ML-r2SCAN+rVV10 predicts that trigonal GaAsHBr [P3m1] has an electron effective mass m* of 0.164 mₑ. ML-r2SCAN+rVV10 predicts that monoclinic Ag$_{3}$Sr$_{2}$PaTe$_{6}$ [C2/m] has an electron effective mass m* of 16.7 mₑ. ML-r2SCAN+U predicts that Mg30CuSnO32 [P4/mmm] has an electron effective mass m* of 6.5 mₑ. ML-r2SCAN+rVV10 gives KNaMoS4 [P21/m] an electron effective mass m* of 1.44 mₑ. ML-r2SCAN+rVV10 predicts that Ca4Ta6O19 [I23] has an electron effective mass m* of 0.71 mₑ. ML-r2SCAN meta-GGA predicts that monoclinic P$_{7}$H$_{18}$C$_{10}$O$_{20}$ [P2$_{1}$/c] has an electron effective mass m* of 10.0 mₑ. ML-r2SCAN+rVV10 predicts that cubic Sr$_{4}$SnAs$_{4}$ [P$\bar{4}$3n] has an electron effective mass m* of 0.82 mₑ. ML-HSE06 with spin-orbit coupling where it matters, over all directions gives rhombohedral InGeSe [R$\bar{3}$m] an electron effective mass m* of 0.080 mₑ. ML-r2SCAN meta-GGA gives monoclinic AlTiNO$_{6}$ [P2$_{1}$/c] an electron effective mass m* of 5.5 mₑ. ML-r2SCAN meta-GGA predicts that trigonal CaCrWO$_{6}$ [P$\bar{3}$1c] has an electron effective mass m* of 4.6 mₑ. ML-r2SCAN meta-GGA gives orthorhombic NaBaH$_{3}$ [Pnma] an electron effective mass m* of 0.71 mₑ. ML-r2SCAN+U predicts that monoclinic Sc$_{2}$Ti$_{6}$Mn$_{10}$Ge$_{4}$O$_{43}$ [Cc] has an electron effective mass m* of 4.7 mₑ. ML-r2SCAN+rVV10 gives triclinic Sn$_{2}$MoO$_{7}$ [P1] an electron effective mass m* of 1.46 mₑ. ML-r2SCAN+rVV10 predicts that monoclinic PbHgIn$_{2}$Br$_{4}$ [C2/m] has an electron effective mass m* of 0.36 mₑ. ML-r2SCAN meta-GGA gives monoclinic ZnSiP$_{2}$ [C2/c] an electron effective mass m* of 0.37 mₑ. ML-r2SCAN+rVV10 predicts that orthorhombic Rb$_{3}$InAs$_{2}$ [Ibam] has an electron effective mass m* of 0.162 mₑ.